A fitted model's guesses for materials that may not exist (not first-principles results):

Crystal, Space group, Case, Functional, Diffusion energy barrier [eV]
Mg5Al2, Ibam, "Mg migration by the vacancy mechanism, path: the easiest", ML-r2SCAN on a learned potential's paths, 0.42
Sc5ZrN5, No. 12, "N vacancy diffusion, path: the easiest", ML-r2SCAN on a learned potential's paths, 3.80
HoCo2CuB2, Cmmm, "Co migration by the interstitial mechanism, path: the easiest", ML-r2SCAN on a learned potential's paths, 0.95
Al31ReO48, No. 146, "Re vacancy diffusion, ion charge: 2, path: the easiest", ML-HSE06 on a learned potential's paths, 3.28
Al3ZnPt9Rh4, No. 139, "Al vacancy diffusion, path: the easiest", ML-r2SCAN on a learned potential's paths, 2.11
Hf6B3O2, C2/m, "O migration by the interstitial mechanism, path: the easiest", ML-r2SCAN on a learned potential's paths, 2.18
La2MoO6, P21/c, "La migration by the interstitial mechanism, charge: 3, path: the easiest", ML-HSE06 on a learned potential's paths, 1.30
GeTl3, P-4m2, "Tl migration by the vacancy mechanism, path: the easiest", ML-HSE06 on a learned potential's paths, 0.19